Estimates for ideal, clean interfaces

## Nb3Sn (110)/Pt (111) stack
ML-predicted r2SCAN+rVV10 results
work of separation: 6.06 J/m²

## LaCuO3 (11-20)/Ir (110) stack
ML-predicted r2SCAN+rVV10 results
work of separation: 3.09 J/m²

## AcH2 (110)/Na2S (111) stack
ML-predicted r2SCAN+rVV10 results
remark: this method failed a lab check: work of separation
work of separation: 0.75 J/m²

## Ti2AlN (10-10)/CoPt (001) stack
ML-predicted r2SCAN+rVV10 results
work of separation: 3.13 J/m²

## RuP2 (010)/hexagonal CuAlO2 (11-20) stack
ML-predicted r2SCAN+rVV10 results
work of separation: 1.04 J/m²

## YScO3 (100)/Ga2Se3 (010) stack
ML-predicted r2SCAN+rVV10 results
work of separation: 1.12 J/m²

## Pm-3n Nb3Au(111) on Fm-3m CaF2(111)
ML-predicted r2SCAN+rVV10 results
remark: this method failed a lab check: work of separation
work of separation: 1.02 J/m²

## Nb4N5 (001)/MgAg (100) stack
ML-predicted r2SCAN+rVV10 results
work of separation: 1.8 J/m²

## P-3m1 MgBe2N2(0001) on F-43m AlSb(111)B
ML-predicted r2SCAN+rVV10 results
work of separation: 0.69 J/m²

## Fm-3m SnTe(110) on Immm RbO(011)
ML-predicted r2SCAN+rVV10 results
work of separation: 0.37 J/m²

## TaSb2 (10-1)/Mo2C (010) stack
ML-predicted r2SCAN+rVV10 results
work of separation: 2.36 J/m²

## Cu2CdGeS4 (010)/MgI2 (01-11) stack
ML-predicted r2SCAN+rVV10 results
work of separation: 0.3 J/m²

## Pt2Te3 (0001)/ThSe (100) stack
ML-predicted r2SCAN+rVV10 results
work of separation: 0.99 J/m²

## P63/mmc Ti2AlN(0001) on P-6m2 WC(10-11)
ML-predicted r2SCAN+rVV10 results
work of separation: 5.1 J/m²

## P4/mmm TiAl(101) on Fm-3m Ir(100)
ML-predicted r2SCAN+rVV10 results
work of separation: 6.01 J/m²

## BaNbO3 (111)/CaCd2As2 (0001) stack
ML-predicted r2SCAN+rVV10 results
remark: this method failed a lab check: work of separation
work of separation: 1.42 J/m²

## Cs (100)/LaRu2 (100) stack
ML-predicted r2SCAN+rVV10 results
work of separation: 0.9 J/m²

## Ta2C (01-11)/LiO (10-10) stack
ML-predicted r2SCAN+rVV10 results
remark: this method failed a lab check: work of separation
work of separation: 4.83 J/m²

## Mg (10-10)/ZnCl2 (010) stack
ML-predicted r2SCAN+rVV10 results
remark: this method failed a lab check: work of separation
work of separation: 0.8 J/m²

## CdTe (100)/CaCl2 (010) stack
ML-predicted r2SCAN+rVV10 results
work of separation: 0.23 J/m²

## F-43m ScAuSn(110) on P-4m2 CdZnTe2(100) [zincblende (110)]
ML-predicted r2SCAN+rVV10 results
work of separation: 1.53 J/m²

## MnPd (101)/HgCdO2 (100) stack
ML-predicted r2SCAN+rVV10 results
remark: this method failed a lab check: work of separation
work of separation: 1.85 J/m²

## NbIr (100)/MgF2 (100) stack
ML-predicted r2SCAN+rVV10 results
remark: this method failed a lab check: work of separation
work of separation: 0.75 J/m²

## Ru (10-11)/B (01-12) stack
ML-predicted r2SCAN+rVV10 results
remark: this method failed a lab check: work of separation
work of separation: 5.09 J/m²

## LaZn (110)/K3AuO (110) stack
ML-predicted r2SCAN+rVV10 results
remark: this method failed a lab check: work of separation
work of separation: 1.3 J/m²

## GaAs (111)A/AlAs (111)B stack
ML-predicted r2SCAN+rVV10 results
work of separation: 2.57 J/m²

## IrSi (011)/K3OI (100) stack
ML-predicted r2SCAN+rVV10 results
remark: this method failed a lab check: work of separation
work of separation: 2.21 J/m²

## Pb(111) on Ni2B(101) (CuAl2 structure)
ML-predicted r2SCAN+rVV10 results
remark: this method has passed no lab check, and failed one on pairs that react
work of separation: 2.4 J/m²

## ThRh3 (100)/LaP (100) stack
ML-predicted r2SCAN+rVV10 results
remark: this method failed a lab check: work of separation
work of separation: 3.96 J/m²

## BiOCl (001)/PtP2 (100) stack
ML-predicted r2SCAN+rVV10 results
work of separation: 0.74 J/m²

## tetragonal PbTiO3 (100)/BaZnOS (010) stack
ML-predicted r2SCAN+rVV10 results
work of separation: 0.66 J/m²

## TiH2 (112)/Ta2B (101) stack
ML-predicted r2SCAN+rVV10 results
work of separation: 3.74 J/m²